Machine-learning estimates, not calculations

At the ML-estimated HSE level, the Vac_{Hf}-La_{Zr} complex in HfZrO4 (Pc) (ordered arrangement of the alloy atoms) (remark: shallow levels aren't counted) shows a transition level above valence band (-3/-5) of 2.27 eV.
At the ML-predicted HSE level, C on N's site next to interstitial Cr in wurtzite GaN (P63mc) (remark: shallow levels aren't counted) shows a transition level above valence band (+2/+1) of 1.03 eV.